compound & symmetry & theory & largest gap in the vibrational density of states (VDOS) [cm⁻¹] \\
\hline
Ga$_3$AsTeSe$_2$ & Cm & ML-r²SCAN & 9 \\
ThCrSbO$_6$ & P-31c & ML-r²SCAN+U & 34 \\
Mg$_2$NiO$_3$ & Immm & ML-r²SCAN & 0 \\
F$_2$Hf$_5$O$_9$ & P4/mmm & ML-r²SCAN & 6 \\
ScBaIO$_6$ & P312 & ML-r²SCAN & 64 \\
Hg$_3$Mg$_9$Te$_8$S$_4$ & Pmn2$_1$ & ML-r²SCAN+rVV10 & 33 \\
RhTeCl & C2/m & ML-r²SCAN+rVV10 & 6 \\
BeNa$_6$S$_4$ & P6$_3$mc & ML-r²SCAN & 108 \\
PdSr$_3$Ba$_3$S$_5$ & C2/c & ML-r²SCAN+rVV10 & 6 \\
FeAuZn$_2$Te$_4$ & I-42m & ML-r²SCAN+rVV10 & 24 \\
CuO$_2$ & P2$_1$/c & ML-r²SCAN+U & 316 \\
GaMo$_3$ & Pm-3n & ML-r²SCAN & 0 \\
NiO2 & C2/m & ML-r²SCAN+U+rVV10 & 25 \\
YPdRuO5 & Pnnm & ML-r²SCAN & 13 \\
Nb$_4$Sc$_2$Ba$_6$SiO$_{15}$ & P4/mmm & ML-r²SCAN & 30 \\
Na$_2$H$_2$P$_2$O$_7$ & Fddd & ML-r²SCAN & 1067 \\
RhMn$_3$ & Cmcm & ML-r²SCAN & 0 \\
GaHfSbO6 & P-31c & ML-r²SCAN & 22 \\
Nb$_2$BeMg$_2$O$_8$ & C2/c & ML-r²SCAN+U & 9 \\
V$_2$SnMnO$_8$ & Cmmm & ML-r²SCAN+U & 0 \\
SrV2Se4 & Cc & ML-r²SCAN & 16 \\
Cr$_2$MgO$_4$ & P2/c & ML-r²SCAN+U & 2 \\
MgOHF & R-3m & ML-r²SCAN & 2641 \\
VCo3 & I4/mmm & ML-r²SCAN & 2 \\